These calculated values have been blurred a little, so none is exact

{"formula": "monoclinic HfO2", "sg": "P21/c", "case": "S on O's site next to Ti on Hf's site", "xc": "approximate hybrid DFT (HSE06)", "binding energy (positive if they attract) (between neutral defects) [eV]": 0.44}